Properties predicted by machine learning for real and hypothetical materials.

ML-r2SCAN with HSE06 band edges run on SiGe(100)/Ti5Sn3 interface (remark: this method failed a lab check) finished: n-type Schottky barrier height = 0.6 eV
ML-r2SCAN run on ordered Ba2SbI0.5Cl0.5 [Pna2_1] finished: bulk modulus = 23 GPa
ML-r2SCAN run on a-HfO2/Co3Sc interface (remark: a learned potential made the glass; this method failed a lab check) finished: WF_eff = 3.7 eV
ML-r2SCAN run on Ir [Fm-3m], dilute Cu solute finished: solution energy relative to the elemental solute = 0.5 eV
an ML model of the study of a defect (r2SCAN, against HSE06's band edges, with one trapped carrier's self-interaction removed) run on CaHgO2 [R-3m], Na on Ca's site (remark: further charges may be stable) finished: mid-gap defect formation energy in the most favourable chemical-potential limit = 0.7 eV
ML-r2SCAN and r2SCAN+rVV10 run on ScAs8HSeS9 [C2/c] finished: high-frequency dielectric constant ε_∞ = 6.4
ML-r2SCAN+rVV10 run on Ga2AgNS2 [I-4m2], (001) facet finished: E_vac − E_VBM = 4.9 eV
ML-r2SCAN run on Au14Sn3Ag13Ni6 [Fm-3m], (100) facet finished: vacuum work function = 4.6 eV